Estimated by a model fitted to DFT

compound  method  remark  W$_{sep}$ [J/m^2]
hexagonal MoC(11$\bar{2}$0) on cubic LiBr(100)  estimated r2SCAN+rVV10  this method failed a lab check: work of separation  0.67
tetragonal YSi$_2$(103) on tetragonal NbP(103)  estimated r2SCAN+rVV10  -  2.01
cubic Laves phase YRh$_2$(110) on chalcopyrite-type ZnSnSb$_2$(110)  estimated r2SCAN+rVV10  this method failed a lab check: work of separation  2.57
cubic BeSe(110) on rhombohedral Fe$_2$O$_3$(01$\bar{1}$2)  estimated r2SCAN+rVV10  -  1.3